# Properties predicted by machine learning

Ga11O15N in P1, point defect Vac_Ga
functional: ML-HSE
remark: further charges may be stable
(+1/0) charge transition level above the VBM: 1.14 eV

amorphous Ga0.6Y0.4O1.5 on InGaP2
functional: ML-r2SCAN with hybrid band edges
remark: a learned potential made the glass; this method failed a lab check
conduction band step from InGaP2 to Ga0.6Y0.4O1.5: 0.78 eV

NaTl3Th2Te6(001) in C2/m
functional: ML-r2SCAN+rVV10
valence band maximum below the vacuum level: 4.26 eV

InGaThBr6 in P-31c
functional: ML-r2SCAN+rVV10
hole mass: 1.07 m_0

Y3Bi11S3I8O23 in P2_12_12_1
functional: ML-HSE
high-frequency dielectric constant: 5.35

cubic Cu2O (110) on a cubic Cu3TaSe4 (100) substrate
functional: ML-r2SCAN+rVV10 with HSE06 band edges
valence band step from Cu3TaSe4 to Cu2O: 0.95 eV

MgS0.4375Te0.5625/GaAs0.5625P0.4375 on In0.375Al0.625Sb(001)
functional: ML-HSE06 + SOC
remark: this method failed a lab check
conduction band step from MgS0.4375Te0.5625 to GaAs0.5625P0.4375: -1.24 eV

monolayer GeS on In(001)
functional: ML-r2SCAN+rVV10
unrelaxed work of adhesion: 0.46 J/m²

Na3LaCe2S6 in C2/m
functional: ML-HSE
predicted electronic band gap: 3.00 eV

Nb5V12As6C3N7 in R-3m
functional: ML-r²SCAN
room-temperature resistivity: 77 uOhm cm

Ti2AlN/ZnO (0001) interface
functional: ML-r²SCAN
interface energy per unit area: -4.73 J/m²

Sb (0001)/ZrO2 (101) (tetragonal zirconia type) stack
functional: ML-r2SCAN+rVV10 with HSE06 band edges
n-type Schottky barrier: 1.91 eV

Sn(TeO3)2 in P-3, (0001) surface
functional: ML-r2SCAN+rVV10
valence band maximum below the vacuum level: 5.82 eV

ordered Al1.5Ga1.5BC3 in P6_3cm
functional: ML-r²SCAN
electron effective mass m*: 0.48 m_0

amorphous Si58Ta34Al8 oxide
functional: ML-r²SCAN
remark: a learned potential made the glass
predicted band gap including tail states: 3.89 eV

SiO2 (silica) in Cc, point defect Al_Si
functional: ML-r2SCAN with HSE06 band edges
remark: further charges may be stable
acceptor ionization energy (0/-1): 2.60 eV

Ba2TiSe4 in P2_1/m
functional: ML-r2SCAN and r2SCAN+rVV10
static dielectric constant ε_0: 12.0

TiAl (101)/monoclinic tungsten trioxide-type WO3 (−101) stack
functional: ML-r2SCAN+rVV10 with HSE06 band edges
n-type Schottky barrier: -0.13 eV

β-(Al0.25Ga0.75)2O3/β-Al1.25In0.25Ga0.5O3 heterostructure, coherently strained to (−201)-oriented β-Al0.75Ga1.25O3
functional: an ML model of a dielectric-dependent hybrid + SOC
remark: this method failed a lab check
conduction band step from β-Al0.5Ga1.5O3 to β-Al1.25In0.25Ga0.5O3: 0.40 eV

aluminum containing dissolved sulfur at 500 kelvin
functional: ML-r²SCAN
grain boundary segregation free energy: -1.07 eV

Ca2BeO3 in C2/c
functional: ML-r²SCAN
bulk modulus K: 114 GPa

NiRuSi in Pnma, point defect Vac_Ru (q = 0), ruthenium-rich environment
functional: ML-r²SCAN
E_form: 1.34 eV

Na4Ga2Ge3S11 in Pna2_1
functional: ML-r2SCAN+D4
r2SCAN-BTE orientationally averaged lattice thermal conductivity at 300 K in the isotopically pure limit: 0.61 W m⁻¹ K⁻¹

Pnma CaSnO3(001) on P4/nmm AlMnAs(001)
functional: ML-r2SCAN+rVV10
remark: this method failed a lab check
work of separation W_sep: 2.39 J/m²

a-S44Te43Ge8Ga5
functional: an ML model of a learned potential
mass density ρ_m: 4.27 g/cm³

Ta2AlC/SiGe (110) interface
functional: ML-r2SCAN with HSE06 band edges
remark: this method failed a lab check
n-type Schottky barrier: 0.46 eV

Mo2AuMn in P4mm
functional: ML-r²SCAN
plasma frequency ω_p: 3.58 eV

BaMg2MnSb4Pb2O16 in P-1
functional: ML-r²SCAN
static dielectric constant ε_0: 19.7

SrFe2O(BO3)2 in R32
functional: ML-r2SCAN+U
remark: without LO-TO splitting
highest Γ-point phonon frequency: 1264 1/cm

ScNi2Ga on Si(001), with segregated Au
functional: ML-r2SCAN with HSE06 band edges
remark: this method failed a lab check
n-type Schottky barrier: 0.28 eV

bilayer Nb2AgTe4
functional: ML-r2SCAN+rVV10
remark: this method failed a lab check
ideal work of separation: 0.449 J/m²

TiSi2 (010) [Cmcm]/rhombohedral B (11-20) contact
functional: ML-r2SCAN+rVV10 with HSE06 band edges
remark: this method failed a lab check
n-type Schottky barrier: 1.73 eV